{"formula": "Zr₂Ti₂Mn₂Ge₅", "sg": "P2/m", "case": "(1 0 0) slab", "xc": "ML-RPBE", "energy of adsorption of CO (GGA-RPBE) [eV]": -1.55}
{"formula": "La2Pd3Cu2", "sg": "Cmcm", "case": "(112) surface", "xc": "ML-RPBE", "energy of adsorption of CO (GGA-RPBE) [eV]": -0.91}
{"formula": "Mn₂NiP", "sg": "C2/m", "case": "(1 1 0) slab", "xc": "ML-RPBE", "H adsorption energy (RPBE) [eV]": -0.42}
{"formula": "YZn₃", "sg": "Pm-3m", "case": "(1 1 1) slab", "xc": "ML-BEEF-vdW, on RPBE's structures", "BEEF-vdW-computed energy of adsorption for CO [eV]": -0.94}